Estimated by a model fitted to DFT

silicon, Ni replacing a Si atom beside an Au_Si substitution by estimated HSE06 => binding energy (positive if they attract) (Au_Si(-1) + Ni_Si(0) → Au_Si–Ni_Si(-1)) 1.6 eV
zinc-blende GaAs, nearest-neighbor pair of a potassium interstitial and magnesium at a gallium site by ML-estimated HSE06 => binding energy for E_F pinned at the valence band's top 0.42 eV
orthorhombic Si2N2O, Li at an interstitial site immediately neighbouring the Si vacancy by surrogate HSE06 => association energy for v_Si(-2) + Li_i(+1) → v_Si–Li_i(-1) 3.51 eV
α-quartz SiO2 (P3221), Te-on-O substitution and Ga occupying one O site on neighbouring sites by ML-predicted HSE06 => stabilization energy of the pair in Ga_O(+2) + Te_O(+1) → Ga_O–Te_O(+3) 1.87 eV